These calculated values have been blurred a little, so none is exact.

The metastable acceptor level (-/0) below Ec obtained with approximate HSE06 hybrid DFT for a pair made of N replacing O and N replacing O in ZrSiO₄ (zirconium silicate) (I4₁/amd) is 2.89 eV.
Within the approximate HSE06+SOC approximation, the valence-band offset (Zn₀.₄₃₇₅Mg₀.₅₆₂₅Se₀.₃₁₂₅Te₀.₆₈₇₅ minus InAs₀.₂₅P₀.₄₃₇₅Sb₀.₃₁₂₅) for a Zn₀.₄₃₇₅Mg₀.₅₆₂₅Se₀.₃₁₂₅Te₀.₆₈₇₅/InAs₀.₂₅P₀.₄₃₇₅Sb₀.₃₁₂₅ heterostructure on a (110) GaSb substrate takes the value about -0.7 eV.
For a system consisting of N on As's site next to a vacancy of As in zinc-blende GaAs (F-43m) (remark: N_As–v_As(-3) can rearrange into a lower defect; N_As–v_As can rearrange into a lower defect; at or just beyond a band edge in HSE06), the approximate r2SCAN meta-GGA transition level (3-/-) above Ev is about 0.79 eV.
The approximate r2SCAN+rVV10 with HSE06 band edges number for the valence-band offset (PtSTe minus MoSeS) of a molybdenum sulfide selenide/PtSTe van der Waals heterostructure (remark: this method failed a lab check: barrier for holes) is 0.65 eV.
Q: What is the approximate r2SCAN with HSE06 band edges φBn for Nb3Te4 on ZnS(001) (remark: this method failed its lab check)? A: 1.1 eV.
In this work, the Eb for (C_N–N_O)[+] formed from C_N[0] + N_O[+] (energy cost of separating the pair) for a pair made of antisite N on the O sublattice and C replacing N in sinoite (disilicon dinitride oxide) at the approximate PBE0 level is 0.39 eV.
Estimated conduction-band offset (β-Al₀.₇₅Ga₁.₂₅O₃ minus β-Al₁.₂₅Ga₀.₇₅O₃) for a β-(AlₓGa₁₋ₓ)₂O₃ (x = 0.625)/β-(AlₓGa₁₋ₓ)₂O₃ (x = 0.375) heterostructure on a (2̄01) β-Al₁.₂₅In₀.₂₅Ga₀.₅O₃ substrate (approximate dielectric-dependent hybrid+SOC): about -0.3 eV.
For a pair made of an O self-interstitial and Sn replacing Hf in baddeleyite-type hafnium oxide (remark: the host may rearrange around Sn_Hf–O_i(-4)), the transition level (4-/2-) below Ec expected from approximate HSE06 hybrid DFT is about 1.1 eV.
Here the double donor level (+/2+) above Ev for a pair made of a P vacancy and an In vacancy in ZB indium phosphide (remark: v_In–v_P(+2) can rearrange into a lower defect; at or just beyond a band edge in HSE06) is given by approximate HSE06 hybrid DFT as about 0.2 eV.
Result for the P-for-Si substitution at plane 4, site 8 (4-fold coordinated by Si) in wide sample 1 of the a-Ti₀.₅₀Si₀.₅₀-on-Si contact, approximate HSE06+SOC level, change in n-type Schottky barrier height: about -0.33 eV.
